Output of a DFT surrogate (not simulated directly).

orthorhombic Pt2Sc2O7 [Imma] by ML-r2SCAN -> m_e* 1.10 m_0
triclinic C12H21BrO3 [P-1] by ML-r2SCAN and r2SCAN+rVV10 -> high-frequency relative permittivity 2.51
GeSe monolayer/ZrN(100) interface by ML-r2SCAN+rVV10 -> ideal work of separation (unrelaxed) 1.27 J/m^2
hexagonal KSc6Zr3Te12 [P-62m] by ML-r2SCAN+rVV10 -> bulk modulus B 32.9 GPa
tetragonal HgGe2SeS2 [I-4m2] by ML-HSE06 with spin-orbit coupling where it matters, over all directions -> m_e* 0.256 m_0
Rb4TiCr2I12 [P63/mmc] by ML-HSE06 -> high-frequency relative permittivity 4.12
monoclinic Ti3Ga4 [P2/m], (201) slab by ML-r2SCAN -> electron work function 4.37 eV
orthorhombic BaSrBeSbAs [Cmc21] by ML-r2SCAN and r2SCAN+rVV10 -> ε_s 15.8
amorphous Hf69B24Bi5P2 by ML-r2SCAN (remark: a learned potential made the glass) -> formation energy -0.23 eV per atom
Hf3ScN [Cmcm], Sc and Hf on each other's sites, charge: 0 by ML-r2SCAN -> close anti-site pair energy 0.48 eV
MgGeN2 [Pna21] by ML-HSE06 -> high-frequency relative permittivity 4.46
tetragonal Ba2Rh4BiSb3 [P-4m2], (102) slab by ML-r2SCAN -> ΔE_ads(CH3) at the r²SCAN level 0.68 eV